Approximate values from a learned model for real and hypothetical materials (not first-principles results):

Within ML-r2SCAN+rVV10, Mg3BeZn10Te4Se10 (P3m1) (at 300 K) is found to have an isotopically pure lattice thermal conductivity of 10.5 W/(m K).